Predictions of a model fitted to DFT for known or invented materials (not simulated directly)

formula; method; remark; work of separation per unit area [J/m2]
Fm-3m BaO(100) on P-6m2 GaSe(0001); ML-r²SCAN+rVV10; this method failed a lab check; 0.3
tetragonal ZnGeAs2(101) on a tetragonal MnIr(112) substrate; ML-r²SCAN+rVV10; this method failed a lab check; 2.6
P63/mmc InSe(0001) on I4/mmm In(110); ML-r²SCAN+rVV10; this method failed a lab check; 0.4
trigonal Ag2BaS2(0001) on a cubic CsCl(110) substrate; ML-r²SCAN+rVV10; this method failed a lab check; 0.5
rhombohedral NiS(11-20) on a tetragonal LiOH(001) substrate; ML-r²SCAN+rVV10; this method failed a lab check; 0.2
hexagonal perovskite Ba5Nb4O15(0001) on a hexagonal WC(10-10) substrate; ML-r²SCAN+rVV10; this method failed a lab check; 0.5
monoclinic AlNbO4(20-1) on a tetragonal BaTiO3(110) substrate, fit 4; ML-r²SCAN+rVV10; this method failed a lab check; 1.1
I4/mmm In(101) on I4/mcm Ta2B(001); ML-r²SCAN+rVV10; this method failed a lab check; 3.0
P63/mmc WSe2(0001) on Immm CsS(101); ML-r²SCAN+rVV10; this method failed a lab check; 0.2
fcc Al(111) on a cubic LaPd3(100) substrate; ML-r²SCAN+rVV10; this method failed a lab check; 4.1
tetragonal Zr2Ni(110) on a fcc Cu(110) substrate; ML-r²SCAN+rVV10; this method failed a lab check; 3.9
cubic BaO(100) on a 4H SiC(11-20) substrate; ML-r²SCAN+rVV10; this method failed a lab check; 2.1
cubic LaCd(100) on a tetragonal AlInP2(100) [zincblende (110)] substrate; ML-r²SCAN+rVV10; this method failed a lab check; 2.2
hexagonal WN(10-10) on a scheelite CaWO4(001) substrate; ML-r²SCAN+rVV10; this method failed a lab check; 0.8
Im-3m V(100) on F-43m ZnSe(100); ML-r²SCAN+rVV10; this method failed a lab check; 2.5
cubic SrF2(110) on a cubic K2PtCl6(110) substrate; ML-r²SCAN+rVV10; this method failed a lab check; 0.3
tetragonal CuAlS2(101) on a fcc Cu(110) substrate, fit 4; ML-r²SCAN+rVV10; this method failed a lab check; 1.5
rhombohedral Bi(01-12) on a cubic Sc4C3(110) substrate; ML-r²SCAN+rVV10; this method failed a lab check; 1.8
hexagonal Co(0001) on an orthorhombic BiF3(100) substrate; ML-r²SCAN+rVV10; this method failed a lab check; 0.8
body-centered tetragonal In(001) on an anti-Ruddlesden-Popper Ca4P2O(110) substrate; ML-r²SCAN+rVV10; this method failed a lab check; 0.9
cubic Ag2O(100) on a tetragonal CaHCl(001) substrate; ML-r²SCAN+rVV10; this method failed a lab check; 0.7
δ-NbN(100) on a fluorite-type RaF2(110) substrate; ML-r²SCAN+rVV10; this method failed a lab check; 0.7
I-4 Ni3P(110) on Cmc21 Ag5SbS4(110), fit 2; ML-r²SCAN+rVV10; this method failed a lab check; 1.3
cubic ZrN(100) on a kagome CoSn(0001) substrate; ML-r²SCAN+rVV10; this method failed a lab check; 2.6
orthorhombic SiS2(010) on a fluorite CaF2(110) substrate; ML-r²SCAN+rVV10; this method failed a lab check; 0.2
monoclinic LaVO4(011) on a tetragonal Ca4As2O(001) substrate; ML-r²SCAN+rVV10; this method failed a lab check; 0.8
Pm-3m BaSnO3(100) on Fm-3m K2S(110); ML-r²SCAN+rVV10; this method failed a lab check; 1.0
P4/mmm FePt(001) on Pm-3m PbTiO3(100); ML-r²SCAN+rVV10; this method failed a lab check; 2.5
rhombohedral RbTmS2(10-11) on a trigonal Pd3P2S8(0001) substrate; ML-r²SCAN+rVV10; this method failed a lab check; 0.1
mullite-type Bi2Al4O9(010) on a cubic RbAu(110) substrate, fit 3; ML-r²SCAN+rVV10; this method failed a lab check; 0.6
hexagonal C(0001) on a perovskite GdGaO3(110) substrate; ML-r²SCAN+rVV10; this method failed a lab check; 0.3
cubic HfRu(100) on a hexagonal WC(10-10) substrate, fit 3; ML-r²SCAN+rVV10; this method failed a lab check; 5.3